Machine-learning estimates, not calculations

compound & method & work of separation per unit area [J/m2] \\
\hline
Pm-3m HoHg(111) on P42/mnm CoGa3(001) & ML-r²SCAN+rVV10 & 2.8 \\